Estimated by a model fitted to DFT

Task: estimate the ML-estimated r2SCAN+rVV10 result for the orthorhombic Sc$_{2}$Te$_{3}$(001)/cubic ThO$_{2}$(110) interface.
Answer: W$_{sep}$ 0.95 J m⁻²

Q: What does ML-estimated r2SCAN+rVV10 give for P6/mmm YCu5(10-10) on I4/m Ga2Te5(101) (remark: this method failed a lab check: work of separation)?
A: The W$_{sep}$ is 2.09 J m⁻².

Task: estimate the ML-estimated r2SCAN+rVV10 result for the tetragonal AuI(001)/cubic BP(100) interface.
Answer: W$_{sep}$ 0.29 J m⁻²

Task: estimate the ML-estimated r2SCAN+rVV10 result for the orthorhombic CsPbBr$_{3}$(010)/cubic Rb$_{2}$Se(110) interface.
Answer: W$_{sep}$ 0.66 J m⁻²

Task: estimate the ML-estimated r2SCAN+rVV10 result for the rhombohedral AlF$_{3}$(10$\bar{1}$1)/rhombohedral Sr$_{3}$V$_{2}$O$_{8}$(0001) interface.
Answer: W$_{sep}$ 0.45 J m⁻²

Q: What does ML-estimated r2SCAN+rVV10 give for the cubic KZnF$_{3}$(100)/orthorhombic Sb$_{2}$Se$_{3}$(100) interface?
A: The W$_{sep}$ is 0.34 J m⁻².

Task: estimate the ML-estimated r2SCAN+rVV10 result for the hexagonal HfB$_{2}$(10$\bar{1}$1)/cubic ScNiBi(110) interface (remark: this method failed a lab check: work of separation).
Answer: W$_{sep}$ 2.55 J m⁻²

Q: What does ML-estimated r2SCAN+rVV10 give for I4/mcm Hf2Si(211) on F-43m AgI(110) (remark: this method failed a lab check: work of separation)?
A: The W$_{sep}$ is 1.43 J m⁻².

Q: What does ML-estimated r2SCAN+rVV10 give for the tetragonal Ti$_{2}$N(110)/cubic Bi$_{2}$Ir$_{2}$O$_{7}$(111) interface?
A: The W$_{sep}$ is 4.68 J m⁻².

Q: What does ML-estimated r2SCAN+rVV10 give for the orthorhombic ZrTe$_{5}$(010)/hexagonal YSi$_{2}$(10$\bar{1}$1) interface?
A: The W$_{sep}$ is 0.46 J m⁻².

Task: estimate the ML-estimated r2SCAN+rVV10 result for the cubic ScPt$_{3}$(110)/cubic LaMg(110) interface.
Answer: W$_{sep}$ 4.59 J m⁻²

Task: estimate the ML-estimated r2SCAN+rVV10 result for the Be(0001)–HfN(001) interface (remark: this method has passed no lab check, and failed one on pairs that react).
Answer: W$_{sep}$ 2.63 J m⁻²